Estimated by a model fitted to DFT

compound & theory & remark & work of separation [J m⁻²] \\
\hline
Ir2Si (001) (Pnma) grown on NbPd3 (001) (I4/mmm) & ML-predicted r²SCAN+rVV10 & - & 4.6 \\
Pm-3n Nb3Te(110) on Pbcn BiVO4(010) & ML-predicted r²SCAN+rVV10 & this method failed a lab check: work of separation & 2.69 \\
ZnSb2O6 (100) (P4_2/mnm) grown on SrS (100) (Fm-3m) & ML-predicted r²SCAN+rVV10 & - & 0.77 \\
Ag (111) (Fm-3m) grown on Ca4Sb2O (001) (I4/mmm) & ML-predicted r²SCAN+rVV10 & this method failed a lab check: work of separation & 1.01 \\
NiAl (110) (Pm-3m) grown on Ta3Al2C (110) (P4_132) & ML-predicted r²SCAN+rVV10 & - & 3.55 \\
HfIr3 (100) (Pm-3m) grown on Zr3Te (100) (I-4) & ML-predicted r²SCAN+rVV10 & - & 4.89 \\
ZrTe (10-10) (P-6m2) grown on W2B (001) (I4/mcm) & ML-predicted r²SCAN+rVV10 & - & 2.61 \\
HfGeO4 (001) (I4_1/a) grown on La2O3 (0001) (P-3m1) & ML-predicted r²SCAN+rVV10 & - & 1.94 \\
ThSe (100) (Fm-3m) grown on Sr3Sn2O7 (100) (Cmcm) & ML-predicted r²SCAN+rVV10 & this method failed a lab check: work of separation & 1.46 \\
W (111) (Im-3m) grown on Sb2Te3 (0001) (R-3m) & ML-predicted r²SCAN+rVV10 & this method failed a lab check: work of separation & 2.37 \\
P-3m1 Zr5Te6(11-20) on Pm-3m Ti3AlC(110) & ML-predicted r²SCAN+rVV10 & - & 2.92 \\
Pm-3m AuZn(100) on R-3m RbSmS2(10-14) & ML-predicted r²SCAN+rVV10 & this method failed a lab check: work of separation & 1.07 \\